tetragonal Fe5Si3 (I4/mcm) | ML-r2SCAN meta-GGA | electron-phonon resistivity at 300 K 85 micro-ohm cm
hexagonal Ta3Se4 (P6_322) | ML-r2SCAN meta-GGA | electron-phonon resistivity at 300 K 162 micro-ohm cm
Ti3C2N (P-3m1) | ML-r2SCAN meta-GGA | electron-phonon resistivity at 300 K 12.8 micro-ohm cm
cubic Ru3AlO (Pm-3m) | ML-r2SCAN meta-GGA | electron-phonon resistivity at 300 K 21.8 micro-ohm cm
hexagonal Sc5MgIn3 (P6_3/mcm) | ML-PBEsol with spin–orbit coupling | electron-phonon resistivity at 300 K 79 micro-ohm cm
orthorhombic Th3Ni2Ge5W3 (Fmm2) | ML-r2SCAN meta-GGA | electron-phonon resistivity at 300 K 99 micro-ohm cm
hexagonal Mg2ZrIn2B6C2 (P6/mmm) | ML-DFT (PBEsol) | electron-phonon resistivity at 300 K 11.9 micro-ohm cm
rhombohedral Yb2Cu3Zn8Al6 (R-3m) | ML-r2SCAN meta-GGA | electron-phonon resistivity at 300 K 16.0 micro-ohm cm